# Properties predicted by machine learning for materials that may not exist

[ML-r2SCAN+rVV10] copper(001) in contact with calcium fluoride (110) (fluorite structure): interfacial distance = 2.41 Å
[ML-r2SCAN+rVV10] gold(111) in contact with hafnium monosilicide (111) (FeB structure): interfacial distance = 1.46 Å
[ML-r2SCAN+rVV10] AgMg(110) in contact with scandium phosphate (100) (zircon structure): interfacial distance = 1.98 Å
[ML-r2SCAN+rVV10] titanium aluminide (101) in contact with sodium tantalate (001) (orthorhombic perovskite structure): interfacial distance = 1.19 Å